Rough figures, taken from calculations and perturbed at random.

Here the binding energy (positive = bound) for (La_Ca-La_Ca) (q = +2) formed from La_Ca (q = +1) + La_Ca (q = +1) for La on Ca's site next to La on Ca's site in CaF2 (Fm-3m) is given by approximate DFT-HSE06 as about -0.5 eV.
According to approximate DFT-r2SCAN, the binding energy (positive = bound) for (S_Ge-Si_Ge) (q = +2) formed from S_Ge (q = +2) + Si_Ge (q = 0) for the sulfur–silicon complex (S_Ge–Si_Ge) in germanium (Ge) equals 0.28 eV.
We report the approximate DFT-HSE06 binding energy (positive = bound) for (Sc_Mg-Ti_Mg) (q = +3) formed from Sc_Mg (q = +1) + Ti_Mg (q = +2) for the scandium–titanium complex (Sc_Mg–Ti_Mg) in magnesium monoxide (MgO) as about -0.62 eV.
The predicted binding energy (positive = bound) for (Be_Ga-C_O) (q = -1) formed from Be_Ga (q = -1) + C_O (q = 0) for the beryllium–carbon complex (Be_Ga–C_O) in beta-gallium sesquioxide, using approximate PBE0, is about -0.68 eV.
Based on approximate DFT-HSE06, the binding energy (positive = bound) for (Cl_O-N_O) (q = +2) formed from Cl_O (q = +1) + N_O (q = +1) for the chlorine–nitrogen complex (Cl_O–N_O) in monoclinic gallium sesquioxide is estimated at -0.2 eV.
The approximate DFT-HSE06 number for the binding energy (positive = bound) for (Au_Si-Se_Si) (q = +1) formed from Au_Si (q = 0) + Se_Si (q = +1) of Au on Si's site next to Se on Si's site in diamond cubic Si (Fd-3m) is about 1.20 eV.
The binding energy (positive = bound) for (V_Ge-H_i) (q = 0) formed from V_Ge (q = -1) + H_i (q = +1) obtained with approximate PBE0 for the vacancy–hydrogen complex (V_Ge–H_i) in rutile germanium(IV) oxide (remark: the host may rearrange around v_Ge–H_i(0); v_Ge–H_i can rearrange into a lower defect; the host may rearrange around v_Ge(-1); v_Ge can rearrange into a lower defect) is 2.43 eV.
With exchange and correlation described by approximate DFT-HSE06, the binding energy (positive = bound) for (Mo_W-N_Se) (q = -1) formed from Mo_W (q = 0) + N_Se (q = -1) for Mo on W's site next to N on Se's site in 2H-WSe2 (P63/mmc) is about 0.01 eV.
With exchange and correlation described by approximate DFT-r2SCAN, the binding energy (positive = bound) for (Ga_Al-Zn_Al) (q = +1) formed from Ga_Al (q = 0) + Zn_Al (q = +1) for Ga on Al's site next to Zn on Al's site in alpha-Al2O3 (R-3c) is 0.0 eV.
Our approximate DFT-HSE06 estimate of the binding energy (positive = bound) for (N_O-Si_La) (q = 0) formed from N_O (q = -1) + Si_La (q = +1) for the nitrogen–silicon complex (N_O–Si_La) in hexagonal lanthanum sesquioxide is 0.71 eV.
This section concerns O on S's site next to a vacancy of S in 2H-WS2 (P63/mmc), whose binding energy (positive = bound) for (O_S-V_S) (q = -1) formed from O_S (q = 0) + V_S (q = -1) in approximate DFT-r2SCAN is -0.25 eV.
In this work, the binding energy (positive = bound) for Fermi level in the middle of the gap for the silicon–strontium complex (Si_Al–Sr_La) in rhombohedral perovskite lanthanum aluminium oxide at the approximate DFT-HSE06 level is about -0.04 eV.
For the binding energy (positive = bound) for Fermi level at the conduction band minimum for the chlorine–nitrogen complex (Cl_C–N_i) in 4H-carborundum (No. 186) (remark: N_i can rearrange into a lower defect), the approximate DFT-HSE06 value is about 1.9 eV.
The value we adopt for the approximate DFT-HSE06 binding energy (positive = bound) for Fermi level at the valence band maximum of the chlorine–sodium complex (Cl_S–Na_Zn) in zinc-blende ZnS is 0.80 eV.
The approximate DFT-HSE06 binding energy (positive = bound) for (B_C-Be_C) (q = -1) formed from B_C (q = -1) + Be_C (q = 0) for the boron–beryllium complex (B_C–Be_C) in diamond (carbon) is 1.4 eV.
For N on O's site next to N on O's site in monoclinic HfO2 (P21/c), the binding energy (positive = bound) for (N_O-N_O) (q = +2) formed from N_O (q = 0) + N_O (q = +2) expected from approximate DFT-HSE06 is about 3.7 eV.
